Machine-learning estimates for possibly hypothetical materials (not first-principles results):

With an ML model of a dielectric-dependent hybrid with spin–orbit coupling, we obtain for β-(In0.125Ga0.875)2O3/β-AlGaO3 grown on β-In0.25Ga1.75O3(−201) (remark: this method failed a lab check) a hole barrier from the first layer into the second of 0.21 eV.

Calculations on tetragonal SrSn4Rh2 in P42/mnm, no. 136 with ML-r2SCAN yield a formation energy of -0.52 eV per atom.

With ML-r2SCAN, we obtain for the (011) surface of BeHf6N4 in Cmcm a surface energy of 2.22 J/m².

Calculations on monoclinic InGaTe3 in Cc, no. 9 with ML-r²SCAN+rVV10 yield a mean linear thermal expansion at 300 K of 9.7 ppm/K.

With ML-r2SCAN, we obtain for a neutral Al vacancy (VAl) in orthorhombic Sr8In2Al in Immm, no. 71 (at the Al-rich extreme) a formation energy of 1.31 eV.

Calculations on a F-for-O substitution (FO) in monoclinic BaMgWO5 in P2/m, no. 10 (under the most favorable growth conditions for the defect) with ML-r²SCAN with HSE06 band edges (remark: further charges may be stable) yield a formation energy with Fermi level in mid gap of -0.75 eV.

Calculations on K3Rb9Mg8Pb4F36 in P21/c with ML-HSE06 yield an estimated band gap of 6.32 eV.

Calculations on CuHgAsS3 in Cc with ML-HSE06 yield an electronic permittivity of 8.3.

With ML-r²SCAN+U, we obtain for triclinic Sr4Nb2TlCrO12 in P-1, no. 2 an electron effective mass of 0.72 electron masses.

With ML-r2SCAN, we obtain for TiNb3Cu2Ir3 in Cc a shear modulus of 83 GPa.

With ML-r2SCAN, we obtain for Ir with In in solid solution (500 K) a free energy of segregation to grain boundaries of -0.81 eV.

With ML-r2SCAN, we obtain for the Sc3FeC4/BAs(001) interface an interface energy of 0.14 J/m².

Calculations on rhombohedral RbYSe2 in R-3m, no. 166 with ML-r²SCAN+rVV10 yield an estimated band gap of 2.31 eV.

Calculations on amorphous silicon-antimony-selenium (5 at.% Si, 16 at.% Sb and 79 at.% Se) with ML-r²SCAN+rVV10 (remark: a learned potential made the glass) yield a density of 4.53 g/cm³.

With ML-r2SCAN, we obtain for HfO2 with a BeTa overlayer (remark: a learned potential made the glass; this method failed a lab check) an effective work function of 3.68 eV.

With ML-r2SCAN, we obtain for amorphous La45C36Ta19 at 2.679 g/cm³ (remark: a learned potential made the glass) a static dielectric constant of 17.2.